ML-r²SCAN gives CeCaGa intermetallic (Pnma) a plasma energy of 0.71 eV.